formula, method, remark, result
a-Al₁₆Te₂₂S₆₂ (at.%), ML-r2SCAN, a learned potential made the glass, total dielectric constant (electronic + ionic) 13.4
tetragonal copper zinc germanium sulfide (110)/tetragonal germanium dioxide (110) stack, ML-r2SCAN+rVV10 with HSE06 band edges, -, valence band offset (Cu₂ZnGeS₄ relative to GeO₂) 2.83 eV
K0.5Ag0.5TaO3/PbSn0.25Ti0.75O3 on NdScO3(001), an ML model of a dielectric-dependent hybrid+SOC, this method failed a lab check, conduction band offset (PbSn₀.₂₅Ti₀.₇₅O₃ relative to K₀.₅Ag₀.₅TaO₃) -0.32 eV
a-Sn₂₈Ge₂₇Se₄₅ (at.%), ML-r2SCAN, a learned potential made the glass, total dielectric constant (electronic + ionic) 30.3